As₄O₃S₆Sb₂ (Pmm2), at 300 K / ML-r2SCAN+rVV10 / median lifetime (heat carriers) 5.8 ps
IrNb₂O₇Rb (Pmc2₁), at 300 K / ML-DFT (r2SCAN) / median lifetime (heat carriers) 4.8 ps